Surrogate-model predictions

1. 3C-SiC, C_Si-Sb_Si pair: ML-HSE06 complex binding energy, C_Si(0) + Sb_Si(+1) → C_Si–Sb_Si(+1) 0.15 eV
2. monoclinic HfO2 [P21/c], Fe_Hf substitution paired with a F atom at an interstitial site: surrogate HSE06 charge-neutral pair binding energy 0.64 eV
3. α-Al2O3, first-neighbour pair formed by Fe substituting for Al and an extra O atom between lattice sites: surrogate HSE06 (remark: shallow levels aren't counted) position of the -2/-3 level above the VBM 5.27 eV